Estimates from a network trained on simulations (not calculations)

Compound, Symmetry, Theory, Resistivity times mean free path along best axis [×10⁻¹⁶ Ω m²]
Cu5Tl2ZrTe6Se4, P6_3/mmc, ML-r²SCAN+rVV10, 26
CaZnSi2, Cmcm, ML-r2SCAN, 13
Au2IrAs4, C2/m, ML-r2SCAN, 14
Ta14Ti6Al11V9, Pnma, ML-r2SCAN, 22
Pt15Mn2Sc3Ca6Sr4, P3m1, ML-r2SCAN, 28
ordered Hf0.5Ti0.5Mg2Zn, P4/mmm, ML-r2SCAN, 18
CdPd5P, P4/mmm, ML-r2SCAN, 15
Cu4ZnSc7Mg28La24, Pmmm, ML-r2SCAN, 23
Ba3Sr9In2, Immm, ML-r2SCAN, 63
B2AuBi, P4mm, ML-r²SCAN+rVV10, 11
Ag3GeS4, Pmn2_1, ML-r2SCAN, 26
CuCa2Sb3, Fmmm, ML-r²SCAN+rVV10, 21
AlCo2La6, Immm, ML-r2SCAN, 27
Mg3Rh2NiIn3, P-62m, ML-r2SCAN, 13
Hf3MoV8, R3m, ML-r2SCAN, 13
AgCu3SbF6, R-3c, ML-r2SCAN, 37
Pa2Fe3Si16B21W14, Cmmm, ML-r2SCAN, 24
Co5Cr5Mn2, P-6m2, ML-r2SCAN, 13
Ca3La6FeRu3Rh2, P-1, ML-r2SCAN, 30
Pd3In3Zn3ZrMg2, P2/m, ML-r2SCAN, 14
CuPdLa6, I4/mmm, ML-r2SCAN, 16
Cu2ZrSc3, P4mm, ML-r2SCAN, 13
Pt4Mg4Bi5, I4/m, ML-r2SCAN, 21
RhSiP, Pmn2_1, ML-r2SCAN, 24
IrCuS4, P2/m, ML-r²SCAN+rVV10, 30
S2Ni7, P-31m, ML-r2SCAN, 13
In3PdRh2Y3, P-62m, ML-r2SCAN, 11
AgYbGe, P-62m, ML-r2SCAN, 14
AgPtCa, P-62m, ML-r2SCAN, 18
AlFeMn7Ta3, P3m1, ML-r2SCAN, 28
Ga2FeOsN6, P21/c, ML-r²SCAN+U, 82
ZrVZn6, P4/mmm, ML-r2SCAN, 18